Learned estimates of DFT results (not simulated directly).

ML-r²SCAN+rVV10 with HSE06 band edges gives NiAl(110) (Pm-3m) deposited on MoS₂(0001) (P6₃/mmc) (remark: this method failed a lab check) an electron barrier of 0.55 eV.

ML-r²SCAN+rVV10 with HSE06 band edges predicts that Ni₂Si(101) (Pnma) deposited on HfSe₃(101) (P2₁/m), fit 3 (remark: this method failed a lab check) has an electron barrier of 0.64 eV.